Ag (111) bonded to Ti-ended TiB2 (0001)
functional: ML-r2SCAN+rVV10
remark: this method failed a lab check
Young–Dupré contact angle: 0 degrees

Mg(0001) on KBr(001) (rock salt structure)
functional: ML-r2SCAN+rVV10
remark: this method failed a lab check
Young–Dupré contact angle: 135 degrees

Ag (001) bonded to CaTiO3 (001)
functional: ML-r2SCAN+rVV10
remark: this method failed a lab check
Young–Dupré contact angle: 115 degrees

Rh(111) on BaWO4(001) (scheelite structure)
functional: ML-r2SCAN+rVV10
remark: this method failed a lab check
Young–Dupré contact angle: 134 degrees

Os (0001) bonded to anatase-type TiO2 (001)
functional: ML-r2SCAN+rVV10
remark: this method failed a lab check
Young–Dupré contact angle: 126 degrees

Ru (0001) bonded to KBr (110)
functional: ML-r2SCAN+rVV10
remark: this method failed a lab check
Young–Dupré contact angle: 145 degrees

Zn (0001) bonded to MoN (10−11)
functional: ML-r2SCAN+rVV10
remark: this method failed a lab check
Young–Dupré contact angle: 0 degrees

Rh (111) bonded to IrO2 (100)
functional: ML-r2SCAN+rVV10
remark: this method failed a lab check
Young–Dupré contact angle: 84 degrees

Bi (0001) bonded to Pt2Si (101)
functional: ML-r2SCAN+rVV10
remark: this method failed a lab check
Young–Dupré contact angle: 0 degrees

Rh(111) on NiSi2(110) (fluorite structure)
functional: ML-r2SCAN+rVV10
remark: this method failed a lab check
Young–Dupré contact angle: 44 degrees

Os (0001) bonded to β-gallia-type Ga2O3 (100)
functional: ML-r2SCAN+rVV10
remark: this method failed a lab check
Young–Dupré contact angle: 136 degrees

Pb (111) bonded to Mo2N (100)
functional: ML-r2SCAN+rVV10
remark: this method failed a lab check
Young–Dupré contact angle: 0 degrees

K(110) on MgF2(101) (rutile structure)
functional: ML-r2SCAN+rVV10
remark: this method failed a lab check
Young–Dupré contact angle: 20 degrees

Co (0001) bonded to Hf-ended SrHfO3 (010)
functional: ML-r2SCAN+rVV10
remark: this method failed a lab check
Young–Dupré contact angle: 115 degrees

K (110) bonded to NiGe (111)
functional: ML-r2SCAN+rVV10
remark: this method failed a lab check
Young–Dupré contact angle: 0 degrees

Os (0001) bonded to MoB2 (10−14)
functional: ML-r2SCAN+rVV10
remark: this method failed a lab check
Young–Dupré contact angle: 79 degrees

Pt (111) bonded to YOF (0001)
functional: ML-r2SCAN+rVV10
remark: this method failed a lab check
Young–Dupré contact angle: 138 degrees

CuAu (101) bonded to BeAl2O4 (101)
functional: ML-r2SCAN+rVV10
remark: this method failed a lab check
Young–Dupré contact angle: 107 degrees

Ag (001) bonded to AlN (10−10)
functional: ML-r2SCAN+rVV10
remark: this method failed a lab check
Young–Dupré contact angle: 82 degrees

TiN(001) on Y2SiO5(−111) (X2 oxyorthosilicate structure)
functional: ML-r2SCAN+rVV10
remark: this method failed a lab check
Young–Dupré contact angle: 109 degrees

Cu (111) bonded to MgF2 (101)
functional: ML-r2SCAN+rVV10
remark: this method failed a lab check
Young–Dupré contact angle: 137 degrees

Ir (111) bonded to NiSi (210)
functional: ML-r2SCAN+rVV10
remark: this method failed a lab check
Young–Dupré contact angle: 68 degrees

CoAl (110) bonded to Ti5Si3 (10−10)
functional: ML-r2SCAN+rVV10
remark: this method failed a lab check
Young–Dupré contact angle: 62 degrees

W (110) bonded to SrMoO4 (001)
functional: ML-r2SCAN+rVV10
remark: this method failed a lab check
Young–Dupré contact angle: 127 degrees

Rh (111) bonded to polar orthorhombic hafnia-type ZrO2 (100)
functional: ML-r2SCAN+rVV10
remark: this method failed a lab check
Young–Dupré contact angle: 114 degrees

CuPd(110) on LaAlO3(11−20) (rhombohedral perovskite structure)
functional: ML-r2SCAN+rVV10
remark: this method failed a lab check
Young–Dupré contact angle: 108 degrees

In (101) bonded to α-silicon nitride-type Si3N4 (10−10)
functional: ML-r2SCAN+rVV10
remark: this method failed a lab check
Young–Dupré contact angle: 0 degrees

AgMg (110) bonded to ZnTiO3 (10−14)
functional: ML-r2SCAN+rVV10
remark: this method failed a lab check
Young–Dupré contact angle: 71 degrees

Os (0001) bonded to VC (001)
functional: ML-r2SCAN+rVV10
remark: this method failed a lab check
Young–Dupré contact angle: 91 degrees

Sr (111) bonded to Hf-ended SrHfO3 (101)
functional: ML-r2SCAN+rVV10
remark: this method failed a lab check
Young–Dupré contact angle: 0 degrees

Ir(111) on Ti-ended Ti2AlC(0001) (211 MAX structure)
functional: ML-r2SCAN+rVV10
remark: this method failed a lab check
Young–Dupré contact angle: 1 degrees

Ir(001) on BN(0001) (layered boron nitride structure)
functional: ML-r2SCAN+rVV10
remark: this method failed a lab check
Young–Dupré contact angle: 148 degrees